Wherever a method is named below, the value is a machine-learned estimate of what it would give, not a calculation or measurement. Some random noise has been added.

Entry for the S interstitial neighboring a Ti-site vacancy in tetragonal strontium titanate: surrogate HSE06 pairing energy (neutral defects, isolated defects minus complex) = 6.8 eV.
Using surrogate HSE06, we find that the association energy (energy cost of separating the pair) for neutral pair from neutral constituents for a defect pair of silicon substituting for tellurium and silver at an interstitial site in cubic cadmium(II) telluride is about 1.23 eV.
The predicted E_bind (energy cost of separating the pair) for neutral defects for interstitial O neighboring interstitial Mo in zincblende gallium phosphide (F-43m), using surrogate HSE06, is 1.5 eV.
The value we adopt for the surrogate HSE06 E_bind (neutral pair from neutral constituents, positive if bound) of Cd on In's site next to interstitial S in InGaZnO4 (P2/m, an ordered alloy) is 1.7 eV.
The binding energy (positive if they attract) (between neutral defects) that surrogate HSE06 assigns to a pair made of interstitial O and C at the O position (O_i–C_O) in rutile (titanium dioxide) is 4.1 eV.
The surrogate HSE06 number for the E_bind for neutral pair from neutral constituents (> 0 is attractive) of interstitial Fe next to interstitial Zn in 2H-MoS2 (P63/mmc) is 1.4 eV.
Here the binding energy (positive if they attract) (between neutral defects) for Bi on As's site next to interstitial Mo in cubic BAs (F-43m) is given by surrogate HSE06 as -0.1 eV.
We report the surrogate HSE06 association energy for neutral pair from neutral constituents (positive if bound) for Bi on B's site next to Ge on B's site in BN (F-43m) as about 0.0 eV.
Surrogate HSE06 puts the binding energy (positive if they attract) (between neutral defects) for C on Ga's site next to interstitial F in zinc-blende GaP (F-43m) at 1.7 eV.
Based on surrogate HSE06, the binding energy (energy released on pairing) for neutral pair from neutral constituents for the Cuᵢ–Taᵢ complex in zinc-blende AlAs (F4̄3m) is estimated at about 0.5 eV.
Method: surrogate HSE06; property: binding energy (positive if they attract) (between neutral defects); structure: a Mg atom occupying an In lattice site next to a Li atom occupying an In lattice site (MgIn–LiIn) in bixbyite In$_2$O$_3$ (Ia$\bar{3}$, no. 206); value: 0.4 eV.
